None of the values below was calculated or measured; each is a machine-learned estimate of what the named method would yield. Some random noise has been added.

Density functional theory with ML-estimated HSE06 puts the defect binding energy (pair and separate parts all uncharged, positive means bound) for a pair of adjacent defects in monolayer MoTe2 comprising an empty Mo lattice site and an added O atom on top of the layer at about 1.1 eV.
The ML-estimated r2SCAN value of the relaxed separation energy per unit area for TiO2-ended cubic perovskite-type SrTiO3(001) coated with Ni(001), with 6.6 atoms/nm² of C at the boundary (remark: not checked against measurements) is about 0.7 J/m².
Here the interfacial work of separation (both surfaces relaxed, impurity retained by the one that binds it more strongly) for an interface holding 6.7 atoms of Cl per square nanometre between K(110) and Ta-ended tungsten carbide-type TaN(0001) (remark: not checked against measurements) is given by ML-estimated r2SCAN as 0.48 J/m².
Density functional theory with ML-estimated HSE06 puts the interstitial trapping energy for germanium containing one vanadium atom in an interstitial position attached to a vacancy with four Sn on neighbouring lattice sites (remark: all defects neutral) at about 2.6 eV.
The solute segregation energy (energy with the dopant at its preferred interface site less that with it in the semiconductor) that ML-estimated r2SCAN assigns to an interface between ScNi2Ga (relaxed from COD 1523490) and Si(001) containing an extra Co atom between lattice sites (remark: an idealized interface) is about -1.6 eV.
For a complex of Bi on the O sublattice and Hf on the Ge sublattice at nearest-neighbour separation in GeO2 (P42/mnm) (remark: all defects neutral), we find the ML-estimated HSE06 defect-pair binding energy to be -0.5 eV.
